Surrogate-model predictions

Tc (0001)/SmSF (001)
functional: estimated r2SCAN+rVV10
remark: this method failed a lab check: work of separation
work of separation: 1.9 J/m²

Na (110) coating on LaScO<sub>3</sub> (001)
functional: estimated r2SCAN+rVV10
remark: this method failed a lab check: a work of adhesion's change between two substrates
work of separation: 0.6 J/m²

In (110)/NiTe<sub>2</sub> (0001)
functional: estimated r2SCAN+rVV10
work of separation: 0.7 J/m²

ZnCO<sub>3</sub> (10-14)/CuBS<sub>2</sub> (110)
functional: estimated r2SCAN+rVV10
work of separation: 0.6 J/m²